Machine-learning estimates, not calculations

Task: estimate the surrogate r2SCAN+rVV10 result for a film of fluorite-type NiSi2 (110) on tetragonal Hf2Ge (112).
Answer: interface separation energy 3.2 J m⁻²

Q: What does surrogate r2SCAN+rVV10 give for Im-3m Ir3Ge7(110) on Fm-3m PbF2(110) (remark: this method failed a lab check: work of separation)?
A: The interface separation energy is 1.06 J m⁻².

Task: estimate the surrogate r2SCAN+rVV10 result for a film of rhombohedral AgScO2 (01-12) on cubic SiGe (110).
Answer: interface separation energy 1.46 J m⁻²

Q: What does surrogate r2SCAN+rVV10 give for Im-3m Fe(110) on Pm-3m HfIr3(100)?
A: The interface separation energy is 5.07 J m⁻².

Task: estimate the surrogate r2SCAN+rVV10 result for C2/c Pd5B2(100) on Fm-3m Cu(110).
Answer: interface separation energy 2.91 J m⁻²

Q: What does surrogate r2SCAN+rVV10 give for a film of cubic BaMoO3 (111) on rhombohedral Bi4Se3 (0001)?
A: The interface separation energy is 1.87 J m⁻².

Q: What does surrogate r2SCAN+rVV10 give for a film of orthorhombic FeAl3Si2 (001) on cubic TiNiSn (100) (remark: this method failed a lab check: work of separation)?
A: The interface separation energy is 3.23 J m⁻².

Task: estimate the surrogate r2SCAN+rVV10 result for a film of bcc Nb (100) on D03 LaMg3 (100).
Answer: interface separation energy 2.69 J m⁻²